{"compound": "orthorhombic YMgO(BO3)", "space_group": "Pnma", "method": "ML-r2SCAN", "shear modulus G [GPa]": 57}
{"compound": "tetragonal Y2Pd8As", "space_group": "P4/mmm", "method": "ML-r2SCAN", "shear modulus G [GPa]": 53}
{"compound": "tetragonal MgIrIn5", "space_group": "P4/mmm", "method": "ML-r2SCAN", "shear modulus G [GPa]": 18}
{"compound": "orthorhombic HfSn3O5", "space_group": "Pcca", "method": "ML-r²SCAN+rVV10", "shear modulus G [GPa]": 31}